Estimates from a network trained on simulations for real and hypothetical materials

When LiMg2SbS4 (space group No. 121) is calculated with ML-HSE, the estimated minimum direct band gap with spin-orbit coupling is 2.4 eV. When Mg6Sb2AsN (space group No. 225) is calculated with ML-r²SCAN, the estimated minimum direct band gap with spin-orbit coupling is 0.9 eV. We ran ML-HSE on Ca3Lu4O9 (space group No. 155) and found that its estimated minimum direct band gap with spin-orbit coupling is 5.0 eV. We ran ML-r2SCAN+rVV10 on Tl2CdSnTe4 (space group I-42m) and found that its estimated minimum direct band gap with spin-orbit coupling is 0.5 eV. When CaLaAlS4 (space group No. 11) is calculated with ML-GW (G₀W₀@r2SCAN), the estimated minimum direct band gap with spin-orbit coupling is 3.2 eV. When SnGeSi2 (space group No. 122) is calculated with ML-HSE, the estimated minimum direct band gap with spin-orbit coupling is 1.0 eV. We ran ML-r²SCAN on RbZrSnBF10 (space group Pmna) and found that its estimated minimum direct band gap with spin-orbit coupling is 5.0 eV. We ran ML-r2SCAN+rVV10 on O9H21ZnClN3 (space group P-1) and found that its estimated minimum direct band gap with spin-orbit coupling is 4.7 eV. We ran ML-HSE on SnCd6O8 (space group No. 225) and found that its estimated minimum direct band gap with spin-orbit coupling is 1.6 eV. When LiPH2S2 (space group C2/m) is calculated with ML-r2SCAN+rVV10, the estimated minimum direct band gap with spin-orbit coupling is 3.2 eV. When GeO (space group Pca21) is calculated with ML-GW (G₀W₀@r2SCAN), the estimated minimum direct band gap with spin-orbit coupling is 3.7 eV. When HgZnS2 (space group No. 115) is calculated with ML-HSE, the estimated minimum direct band gap with spin-orbit coupling is 1.5 eV. We ran ML-r2SCAN+rVV10 on Rb3NaTl10Cl14 (space group No. 2) and found that its estimated minimum direct band gap with spin-orbit coupling is 3.0 eV. We ran ML-r²SCAN on BaNb2O6 (space group No. 8) and found that its estimated minimum direct band gap with spin-orbit coupling is 3.2 eV. When SrZnSn2S6 (space group No. 15) is calculated with ML-HSE, the estimated minimum direct band gap with spin-orbit coupling is 2.3 eV. When BaMg2Zn3Se6 (space group P-1) is calculated with ML-r2SCAN+rVV10, the estimated minimum direct band gap with spin-orbit coupling is 2.2 eV. When TaSbS5 (space group No. 11) is calculated with ML-r²SCAN, the estimated minimum direct band gap with spin-orbit coupling is 0.5 eV. When Bi2Mg2Te5 (space group P-3m1) is calculated with ML-r²SCAN, the estimated minimum direct band gap with spin-orbit coupling is 0.4 eV. We ran ML-HSE on K9Na3Ca2Cd6Sn7 (space group No. 6) and found that its estimated minimum direct band gap with spin-orbit coupling is 0.5 eV. When Fr2NaHTe (space group No. 123) is calculated with ML-HSE, the estimated minimum direct band gap with spin-orbit coupling is 2.6 eV. When BaBe2N2 (space group No. 127) is calculated with ML-HSE, the estimated minimum direct band gap with spin-orbit coupling is 2.3 eV. We ran ML-HSE on Cs2Sc2TiTe6 (space group C2/m) and found that its estimated minimum direct band gap with spin-orbit coupling is 0.7 eV. We ran ML-r2SCAN+rVV10 on Fr3As2Br9 (space group No. 164) and found that its estimated minimum direct band gap with spin-orbit coupling is 2.1 eV. We ran ML-r²SCAN on PbSnSi2O7 (space group No. 5) and found that its estimated minimum direct band gap with spin-orbit coupling is 3.6 eV. When ThHTeCl (space group No. 160) is calculated with ML-HSE, the estimated minimum direct band gap with spin-orbit coupling is 2.5 eV. We ran ML-HSE on C6H14MgN8O14 (space group No. 2) and found that its estimated minimum direct band gap with spin-orbit coupling is 3.5 eV. When SrLaAlTiO6 (space group F-43m) is calculated with ML-HSE, the estimated minimum direct band gap with spin-orbit coupling is 4.4 eV. When ScGeF5 (space group No. 15) is calculated with ML-HSE, the estimated minimum direct band gap with spin-orbit coupling is 5.8 eV. When Fr3K2RbSc2I12 (space group No. 160) is calculated with ML-r2SCAN+rVV10, the estimated minimum direct band gap with spin-orbit coupling is 2.3 eV. We ran ML-r²SCAN on RbY2Cu3S5 (space group No. 63) and found that its estimated minimum direct band gap with spin-orbit coupling is 1.7 eV. We ran ML-HSE on Ca3CrN4 (space group No. 31) and found that its estimated minimum direct band gap with spin-orbit coupling is 2.8 eV. We ran ML-r2SCAN+rVV10 on CsK9Ga3SnSb7 (space group No. 72) and found that its estimated minimum direct band gap with spin-orbit coupling is 0.9 eV.